Surrogate-model predictions:

Crystal	Symmetry	System	Method	Remark	Result
Ti$_{3}$Te$_{3}$Mo$_{13}$W$_{2}$	R32, #155	-	ML-r²SCAN	-	shear modulus 95 GPa
Pt$_{2}$ZrBi (110)	Fm$\bar{3}$m, #225	-	ML-r²SCAN+rVV10	-	work function 4.24 eV
V$_{3}$B$_{2}$(110)/Bi$_{2}$TeO$_{5}$(100) stack	-	-	ML-r²SCAN+rVV10	this method failed a lab check	work of separation 3.60 J/m²
Ti$_{11}$Cr$_{3}$Te$_{8}$	P3m1, #156	-	ML-r²SCAN	without LO-TO splitting	top optical phonon 324 cm-1
amorphous La$_{2}$O$_{3}$–HfO$_{2}$–MgO (48.1 mol% La$_{2}$O$_{3}$, 43 mol% HfO$_{2}$, 8.9 mol% MgO)	-	-	ML-r²SCAN with HSE06's shift	a learned potential made the glass; this method failed a lab check	estimated Tauc gap 5.23 eV
FeAu14Sn	P4/mmm	-	ML-r²SCAN	-	plasma frequency 5.22 eV
natrotantite (Na$_{2}$Ta$_{4}$O$_{11}$)	-	nitrogen-for-oxygen substitution (NO), in the growth limit that most favours this defect	ML-r²SCAN with HSE06 band edges	further charges may be stable	formation energy with Fermi level in mid gap 1.92 eV
GaN	P6$_{3}$mc, #186	hydrogen at an interstitial site (H$_{i}$)	an ML model of the study of a defect (r²SCAN, against HSE06's band edges)	further charges may be stable	defect's formation energy in mid-gap, under the growth that favours it 1.99 eV
amorphous ZrO$_{2}$–Bi$_{2}$O$_{3}$–Y$_{2}$O$_{3}$ (79.5 mol% ZrO$_{2}$, 12 mol% Bi$_{2}$O$_{3}$, 8.4 mol% Y$_{2}$O$_{3}$)	-	-	ML-r²SCAN	a learned potential made the glass	static dielectric constant 24.3
P-3m1 Nd2O2Se(0001) on R-3m Ba2NF(10-14)	-	-	ML-r²SCAN+rVV10	this method failed a lab check	work of separation 0.92 J/m²
GaAs0.9375P0.0625/Al0.25Ga0.75As0.875P0.125 on GaAs(001)	-	-	ML-HSE06 + spin-orbit coupling	this method failed a lab check	hole barrier from the first layer into the second 0.17 eV
Li$_{4}$Cu$_{2}$SbAsS$_{8}$	P1, #1	-	ML-r²SCAN	-	electronic permittivity by r2SCAN 6.26
amorphous MgO–ZnO–Ga$_{2}$O$_{3}$–SnO$_{2}$ (50.6 mol% MgO, 25.8 mol% ZnO, 12.4 mol% Ga$_{2}$O$_{3}$, 11.2 mol% SnO$_{2}$)	-	-	ML-r²SCAN	a learned potential made the glass	static dielectric constant 11.6
Ba2MgSn6	P-3m1	-	ML-r²SCAN	-	estimated band gap 0.00 eV
amorphous Zr$_{45}$Pt$_{30}$Co$_{17}$B$_{8}$ (at.%)	-	-	ML-r²SCAN	a learned potential made the glass	formation energy -0.60 eV/atom
Cd$_{5}$In$_{2}$	Ibam, #72	In_Cd–Cd_In double antisite, charge: 0	ML-r²SCAN	-	energy to exchange two nearby atoms 0.09 eV